Machine-learning estimates (not calculations).

When monoclinic Fe₅Co₆B₂₀Os₄ (C2/m) is calculated with ML-r²SCAN, the longitudinal elastic wave velocity (v_l) is 7.22 km s⁻¹.